Output of a DFT surrogate for materials that may not exist (not simulated directly)

ML-r2SCAN+rVV10 run on P6/mmm LaGa2(10-12) on P-3m1 AgScSe2(10-10) finished: shortest distance across the interface = 2.60 Å
ML-r2SCAN+rVV10 run on monoclinic Lu2SiO5(10-1) on cubic CoAl2O4(100) finished: shortest distance across the interface = 1.83 Å
ML-r2SCAN+rVV10 run on full-Heusler Co2FeSi(110) on hexagonal BeO(10-10) finished: shortest distance across the interface = 2.05 Å
ML-r2SCAN+rVV10 run on hexagonal Cd(10-11) on α-CaF2(110) finished: shortest distance across the interface = 2.50 Å